Surrogate-model predictions

| Compound | Space group | Case | Functional | Remark | Result |
|---|---|---|---|---|---|
| cuprite Cu2O | - | Ba on Cu's site next to In on Cu's site | estimated HSE06 | shallow levels aren't counted | transition level above valence band (+2/+1) 0.72 eV |
| HfO2 | Pca21 | Ca occupying one Hf site with Sn occupying one Hf site as its nearest neighbour | ML-HSE06 | - | binding energy when E_F lies at the conduction band's bottom -0.39 eV |
| Hf0.5Zr0.5O2 in hafnia's polar orthorhombic form, with Hf and Zr in alternate (001) planes | - | nearest-neighbor pair of interstitial beryllium and iron substituting for zirconium | estimated HSE06 | - | binding energy (positive if they attract) (Fe_Zr(-2) + Be_i(0) → Fe_Zr–Be_i(-2)) 0.85 eV |
| beta-Si3N4 | P63/m | C_i interstitial beside O substituting for N | ML-predicted HSE06 | shallow levels aren't counted | transition level above valence band (-1/-3) 5.47 eV |
| beta-Ga2O3 | - | Re occupying one Ga site as a nearest neighbour of substitutional Li on the Ga site | surrogate HSE06 | - | binding energy (positive if they attract) (Li_Ga(-2) + Re_Ga(+2) → Li_Ga–Re_Ga(0)) 1.88 eV |
| zinc-blende GaAs | - | complex of a S_As substitution and interstitial Mn | ML-estimated HSE06 | - | defect-pair binding energy for S_As(+1) + Mn_i(+1) → S_As–Mn_i(+2) -0.23 eV |
| diamond cubic Si | - | Zn substituting for Si paired with a N atom at an interstitial site | ML-estimated HSE06 | - | fixed-charge binding energy for Zn_Si(-1) + N_i(0) → Zn_Si–N_i(-1) 1.57 eV |
| 3C-SiC | F-43m | first-neighbour pair formed by the Co_i defect and a single Cl atom replacing C | surrogate HSE06 | - | binding energy (positive if they attract) (Cl_C(+1) + Co_i(+1) + e⁻ → Cl_C–Co_i(+1)) 0.14 eV |
| rutile SnO2 | P42/mnm | Li on the Sn sublattice and In substituting for Sn side by side | ML-HSE06 | shallow levels aren't counted | +1/0 level below the conduction band minimum 2.17 eV |
| α-Al2O3 | - | S occupying one O site immediately neighbouring one Na atom in an interstitial position | ML-HSE06 | shallow levels aren't counted | +3/+2 level, VBM-referenced 1.27 eV |
| GaN | P63mc | Mn hopping via vacancies, wurtzite, on Ga's site, paired with a vacancy of Ga, charge -3 | surrogate r2SCAN | - | migration energy 2.09 eV |
| wurtzite AlN | - | C substituting for Al directly beside an interstitial H atom | ML-predicted HSE06 | shallow levels aren't counted | distance of the +2/0 level below the conduction band 3.25 eV |
| monoclinic ZrO2 | P21/c | In_Zr-Nb_Zr complex | estimated HSE06 | shallow levels aren't counted | ε(0/-1) − E_V 4.02 eV |
| cubic Sc2O3 | Ia-3 | La on Sc's site next to Zr on Sc's site | surrogate HSE06 | - | E_B (neutral) 0.16 eV |
| zinc-blende ZnS | - | complex of N occupying one S site and N on the S sublattice at nearest-neighbour separation | ML-estimated HSE06 | - | binding energy of the pair in charge state -2 -0.31 eV |
| rutile TiO2 | - | Be at a site normally held by Ti paired with substitutional Zr on the Ti site at nearest-neighbour distance | surrogate HSE06 | shallow levels aren't counted | transition level above valence band (+1/0) 0.38 eV |
| rhombohedral LaAlO3 | - | complex of Be substituting for La and a H_i interstitial | ML-predicted HSE06 | - | energy lowering upon pairing, Be_La(-1) + H_i(+1) → Be_La–H_i(0) 1.42 eV |
| h-BN | P63/mmc | S in place of one N atom paired with a Li_i interstitial | ML-HSE06 | - | binding energy of the complex formed via S_N(0) + Li_i(+1) → S_N–Li_i(+1) 0.5 eV |
| α-quartz SiO2 | - | Zn on the Si sublattice and a vacancy on the O sublattice on neighbouring sites | ML-HSE06 | - | binding energy evaluated at the conduction band's bottom 0.79 eV |
| 2H-MoS2 | P63/mmc | Ca_Mo-V_S complex | surrogate HSE06 | - | complex binding energy, Ca_Mo(-2) + v_S(0) → Ca_Mo–v_S(-2) 0.68 eV |
| diamond-cubic Ge | Fd-3m | nearest-neighbor pair of an O_i interstitial and substitutional Na on the Ge sublattice | surrogate HSE06 | - | binding energy in the neutral charge state 1.04 eV |